# Approximate values from a learned model for real and hypothetical materials

melt-quenched amorphous WSiGeAlOxNy (W:Si:Ge:Al = 44:21:20:15, O:N = 50:50) / ML-r2SCAN with HSE06's shift (remark: a learned potential made the glass; this method failed a lab check) / predicted E_Tauc 3.3 eV
melt-quenched amorphous Nb0.52Si0.36Mg0.12O2.14 / ML-r2SCAN with HSE06's shift (remark: a learned potential made the glass; this method failed a lab check) / predicted E_Tauc 4.4 eV
melt-quenched amorphous HfSiLaOxNy (Hf:Si:La = 50:32:18, O:N = 17:83) / ML-r2SCAN with HSE06's shift (remark: a learned potential made the glass; this method failed a lab check) / predicted E_Tauc 3.2 eV
melt-quenched amorphous Ge17Se62Te21 / ML-r2SCAN with HSE06's shift (remark: a learned potential made the glass; this method failed a lab check) / predicted E_Tauc 1.2 eV
amorphous Al40La38Hf18Sc4 oxide / ML-r2SCAN with HSE06's shift (remark: a learned potential made the glass; this method failed a lab check) / predicted E_Tauc 5.7 eV
melt-quenched amorphous Si0.84Ca0.16O1.84 / ML-r2SCAN with HSE06's shift (remark: a learned potential made the glass; this method failed a lab check) / predicted E_Tauc 7.0 eV
melt-quenched amorphous Hf10Te77Y13 / ML-r2SCAN with HSE06's shift (remark: a learned potential made the glass; this method failed a lab check) / predicted E_Tauc 1.0 eV
amorphous SiLaTiGeO$_x$ (Si:La:Ti:Ge = 44:23:23:10) / ML-r2SCAN with HSE06's shift (remark: a learned potential made the glass; this method failed a lab check) / predicted E_Tauc 4.6 eV
melt-quenched amorphous Al0.43Hf0.41Ta0.16O1.865 / ML-r2SCAN with HSE06's shift (remark: a learned potential made the glass; this method failed a lab check) / predicted E_Tauc 5.1 eV
melt-quenched amorphous Nb0.51Zr0.49O2.255 / ML-r2SCAN with HSE06's shift (remark: a learned potential made the glass; this method failed a lab check) / predicted E_Tauc 4.3 eV
amorphous Si77Fe19Hf4 oxide / ML-r2SCAN with HSE06's shift (remark: a learned potential made the glass; this method failed a lab check) / predicted E_Tauc 5.1 eV
melt-quenched amorphous Sn0.75Ge0.16Mg0.09O1.91 / ML-r2SCAN with HSE06's shift (remark: a learned potential made the glass; this method failed a lab check) / predicted E_Tauc 2.5 eV
amorphous Sr47La31Nb22 oxide / ML-r2SCAN with HSE06's shift (remark: a learned potential made the glass; this method failed a lab check) / predicted E_Tauc 4.6 eV
melt-quenched amorphous Y0.47Zr0.22Al0.21Nb0.1O1.71 / ML-r2SCAN with HSE06's shift (remark: a learned potential made the glass; this method failed a lab check) / predicted E_Tauc 4.7 eV
melt-quenched amorphous Si0.47Hf0.41Zr0.12O2 / ML-r2SCAN with HSE06's shift (remark: a learned potential made the glass; this method failed a lab check) / predicted E_Tauc 5.7 eV
melt-quenched amorphous Al0.47B0.23Zr0.2Si0.1O1.65 / ML-r2SCAN with HSE06's shift (remark: a learned potential made the glass; this method failed a lab check) / predicted E_Tauc 5.6 eV
melt-quenched amorphous Ge39S38Se23 / ML-r2SCAN with HSE06's shift (remark: a learned potential made the glass; this method failed a lab check) / predicted E_Tauc 1.7 eV
melt-quenched amorphous Ge19Sb44Ti37 / ML-r2SCAN with HSE06's shift (remark: a learned potential made the glass; this method failed a lab check) / predicted E_Tauc 1.6 eV
melt-quenched amorphous La0.89Pb0.11O1.445 / ML-r2SCAN with HSE06's shift (remark: a learned potential made the glass; this method failed a lab check) / predicted E_Tauc 3.5 eV
melt-quenched amorphous Ge20Se33Te47 / ML-r2SCAN with HSE06's shift (remark: a learned potential made the glass; this method failed a lab check) / predicted E_Tauc 0.9 eV
melt-quenched amorphous Nb0.54Si0.25La0.21O2.165 / ML-r2SCAN with HSE06's shift (remark: a learned potential made the glass; this method failed a lab check) / predicted E_Tauc 4.5 eV
amorphous Ge9Se48Te43 / ML-r2SCAN with HSE06's shift (remark: a learned potential made the glass; this method failed a lab check) / predicted E_Tauc 0.8 eV
melt-quenched amorphous HfScOxNy (Hf:Sc = 58:42, O:N = 78:22) / ML-r2SCAN with HSE06's shift (remark: a learned potential made the glass; this method failed a lab check) / predicted E_Tauc 3.8 eV
amorphous Ta71Se19Al10 oxide / ML-r2SCAN with HSE06's shift (remark: a learned potential made the glass; this method failed a lab check) / predicted E_Tauc 4.6 eV